Learned estimates of DFT results for known or invented materials (not calculations).

* GdMo₅O₈ (Amm2, orthorhombic): ML-r²SCAN+U bulk modulus B 175 GPa
* Mg4Al3Ag15Rh2 (Pmma): ML-r2SCAN bulk modulus B 101 GPa
* TiGe₃N₅ (P4/mmm, tetragonal): ML-r2SCAN bulk modulus B 186 GPa
* MnNi₅As₂N₆O₈ (P3̄m1, trigonal): ML-r2SCAN bulk modulus B 140 GPa
* BaSrMnSn₂As (R3m, rhombohedral): ML-r2SCAN bulk modulus B 40 GPa
* Rb5GeO3(NH)(NH2) (C2/m): ML-r2SCAN bulk modulus B 24 GPa
* C₂₆H₂₂N₄O₆ (P1̄, triclinic): ML-r²SCAN+rVV10 bulk modulus B 15 GPa
* Si₂TeSe (R3̄m, rhombohedral): ML-r2SCAN bulk modulus B 70 GPa